Surrogate-model predictions

surrogate HSE gives a Fe–Sr defect pair (Fe_{Ga}–Sr_{Ga}) in monoclinic Ga₂O₃ a binding energy (positive if they attract) (Fermi level at the conduction band's bottom) of -0.32 eV.

ML-HSE gives a Si–Y defect pair (Si_{As}–Y_{Ga}) in GaAs (remark: shallow levels aren't counted) a transition level above valence band (0/-1) of 0.24 eV.